glassy N₃₆Co₂₃B₁₇Ta₂₄ | ML-r²SCAN (remark: a learned potential made the glass) | ρ: 10.0 g/cm³
Rb₂MoF₆ (rubidium molybdenum fluoride) (C2/m) | ML-r²SCAN+U | valence-band hole effective mass: 20 m0